Estimates from a network trained on simulations for materials that may not exist (not calculations):

1. rhombohedral Li4CaP2 (R-3m, #166): ML-r2SCAN meta-GGA electron mass (along c) 0.57 m_e
2. orthorhombic Ca2ZrO4 (Fddd, #70): ML-r2SCAN meta-GGA electron mass (along c) 0.55 m_e
3. orthorhombic calcium pyroantimonate (Cmc2_1, #36): ML-r2SCAN meta-GGA electron mass (along c) 0.40 m_e
4. orthorhombic MnHfSb2O8 (Cmmm, #65): ML-r²SCAN+U electron mass (along c) 0.32 m_e
5. monoclinic Sr3Mg3Sn3Pb2O16 (C2/c, #15): ML-r2SCAN meta-GGA electron mass (along c) 0.39 m_e
6. orthorhombic Li5PSe4Br2 (Amm2, #38): ML-r2SCAN meta-GGA electron mass (along c) 0.97 m_e
7. orthorhombic Sr4GaOBr3 (Pbca, #61): ML-r2SCAN meta-GGA electron mass (along c) 0.68 m_e
8. trigonal Gd2GeI2 (P-3m1, #164): ML-r²SCAN+rVV10 electron mass (along c) 1.59 m_e
9. orthorhombic TaNb2WS2Br2O4 (Pmm2, #25): ML-r²SCAN+U+rVV10 electron mass (along c) 6.4 m_e
10. tetragonal SrMgAsH (P4/nmm, #129): ML-r2SCAN meta-GGA electron mass (along c) 0.86 m_e
11. tetragonal Na4TcH5 (I4/m, #87): ML-r2SCAN meta-GGA electron mass (along c) 0.82 m_e
12. rhombohedral SrTc2O8 (R-3, #148): ML-r2SCAN meta-GGA electron mass (along c) 4.6 m_e
13. trigonal TlAs(SO4)2 (P-3, #147): ML-r²SCAN+U electron mass (along c) 3.5 m_e
14. trigonal SrPdSe2O8 (P-3, #147): ML-r2SCAN meta-GGA electron mass (along c) 16.8 m_e
15. orthorhombic Na2MgPbBr6 (Fdd2, #43): ML-r²SCAN+rVV10 electron mass (along c) 1.29 m_e
16. orthorhombic Rb4PbI6 (Pbam, #55): ML-r²SCAN+rVV10 electron mass (along c) 1.23 m_e
17. rhombohedral Se12H18 (R-3, #148): ML-r²SCAN+rVV10 electron mass (along c) 0.72 m_e
18. trigonal RbLi2YAs2 (P-3m1, #164): ML-r2SCAN meta-GGA electron mass (along c) 0.96 m_e
19. Al3O4 (Imma): ML-r²SCAN+U electron mass (along c) 0.82 m_e
20. SmCrTeO6 (P-31c): ML-r²SCAN+U electron mass (along c) 1.16 m_e
21. CaPbGeCl6 (P42nm): ML-r²SCAN+rVV10 electron mass (along c) 1.28 m_e
22. tetragonal holmium stannate (P4_12_12, #92): ML-r2SCAN meta-GGA electron mass (along c) 0.39 m_e
23. hexagonal YHS (P-6m2, #187): ML-r2SCAN meta-GGA electron mass (along c) 0.46 m_e
24. LaGaO2 (P63/mmc): ML-r2SCAN meta-GGA electron mass (along c) 0.82 m_e
25. rhombohedral CaLaAsTe (R3m, #160): ML-r²SCAN+rVV10 electron mass (along c) 0.37 m_e
26. Ra7H12F2 (P-6): ML-r2SCAN meta-GGA electron mass (along c) 0.87 m_e
27. orthorhombic BaAgSiF7 (Pnma, #62): ML-r2SCAN meta-GGA electron mass (along c) 0.62 m_e
28. monoclinic ZnCdSnTe4 (C2/c, #15): ML-r²SCAN+rVV10 electron mass (along c) 0.266 m_e
29. hexagonal GaCr3Se3 (P6_3/m, #176): ML-r2SCAN meta-GGA electron mass (along c) 0.36 m_e
30. rhombohedral BaCo3Ta2O8(OH)2 (R-3m, #166): ML-r²SCAN+U electron mass (along c) 6.8 m_e
31. Cs3Ti3Sb2Te8P4S16 (Cc): ML-r²SCAN+rVV10 electron mass (along c) 2.07 m_e
32. orthorhombic LiNpSbS4 (Imma, #74): ML-r²SCAN+rVV10 electron mass (along c) 11.2 m_e